Q: What does ML-r²SCAN+rVV10 give for a PtTe contact to single-layer MoTe2?
A: The work of separation without relaxation is 0.3 J/m².

Task: estimate the ML-r²SCAN+rVV10 result for a ZrN(100) contact to single-layer ZrS2.
Answer: work of separation without relaxation 1.9 J/m²

Q: What does ML-r²SCAN+rVV10 give for a TiS2 contact to single-layer PtTe2?
A: The work of separation without relaxation is 0.3 J/m².

Q: What does ML-r²SCAN+rVV10 give for an As(0001) contact to single-layer BiOBr?
A: The work of separation without relaxation is 0.2 J/m².